monoclinic Hf7PbO15 in P2_1 was studied in ML-DFT-r2SCAN, where its shear modulus equals 86 GPa.

Within ML-DFT-PBEsol, SrZr3Sb4 in Fmmm is found to have a shear modulus of 39.4 GPa.

monoclinic CuIn3Mn4Te3P2Se3 in Cm was studied in ML-DFT-r2SCAN, where its shear modulus equals 17.0 GPa.

Within ML-r²SCAN+rVV10, Ni3Te4 in Fd-3m is found to have a shear modulus of 31.4 GPa.